Within ML-DFT-r2SCAN, KW2SbO8 (P-1) is found to have an ε_elec from r2SCAN of 3.84.

C40H26Br2 (C2) was studied in ML-r2SCAN and r2SCAN+rVV10, where its optical dielectric constant equals 3.26.